Values estimated by a neural network for possibly hypothetical materials.

We ran ML-DFT-r2SCAN on the (102) surface of TaMnPt2 (space group P4/mmm) and found that its vacuum work function is 4.80 eV.